crystal & symmetry & case & theory & result \\
\hline
CoNi2Sn2S2 & C2/m & (51-1) surface & ML-r2SCAN & electron work function 4.66 eV \\
C30H34O8 & C2 & - & ML-r2SCAN+rVV10 & effective mass of electrons 8.6 mₑ \\